Estimated by a model fitted to DFT

Calculations on a film of VIr3(111) on V8N(100) with surrogate r2SCAN+rVV10 yield a work of separation of 5.99 J/m².

With surrogate r2SCAN+rVV10, we obtain for a film of ZnPdF6(01-12) on AlN(11-20) a work of separation of 2.69 J/m².

With surrogate r2SCAN+rVV10, we obtain for a film of Li(110) on Pd4Se(110) a work of separation of 2.94 J/m².

Calculations on a film of Nb3Ge(110) on rhombohedral Al2O3(01-12) with surrogate r2SCAN+rVV10 (remark: this method failed a lab check: work of separation) yield a work of separation of 2.13 J/m².

Calculations on a film of Cu2CdGeTe4(001) on HfS3(001) with surrogate r2SCAN+rVV10 yield a work of separation of 0.27 J/m².

Calculations on a film of Hf2Si(101) on Ru5Si3(010) with surrogate r2SCAN+rVV10 yield a work of separation of 4.48 J/m².

With surrogate r2SCAN+rVV10, we obtain for P63/mmc Ti2AlN(0001) on P2/c GdTaO4(010) (remark: this method failed a lab check: work of separation) a work of separation of 2.37 J/m².

Calculations on I41md NbP(001) on Fm-3m NdSb(100) with surrogate r2SCAN+rVV10 yield a work of separation of 2.38 J/m².

Calculations on Fm-3m ZrN(100) on F-43m HoAuSn(110) with surrogate r2SCAN+rVV10 (remark: this method failed a lab check: work of separation) yield a work of separation of 1.87 J/m².

Calculations on a film of AuSn(10-10) on Re(10-10) with surrogate r2SCAN+rVV10 yield a work of separation of 2.67 J/m².

Calculations on I4/mmm Ba2ZnN2(001) on P21/c NdS2(010) with surrogate r2SCAN+rVV10 yield a work of separation of 1.11 J/m².

With surrogate r2SCAN+rVV10, we obtain for a film of NbIr3(110) on Pd4Se(110) a work of separation of 5.28 J/m².

Calculations on Fm-3m YH2(110) on Pnma YAlO3(001) with surrogate r2SCAN+rVV10 (remark: this method failed a lab check: work of separation) yield a work of separation of 1.89 J/m².

With surrogate r2SCAN+rVV10, we obtain for the Ga2O3(010) (β-gallia structure)/Ru(0001) interface (remark: this method failed a lab check: a work of adhesion's change between two substrates) a work of separation of 2.34 J/m².

Calculations on a film of TiGa3(101) on ZrTe(11-20) with surrogate r2SCAN+rVV10 yield a work of separation of 1.97 J/m².

Calculations on a film of ZnPdF6(0001) on InF3(0001) with surrogate r2SCAN+rVV10 yield a work of separation of 0.76 J/m².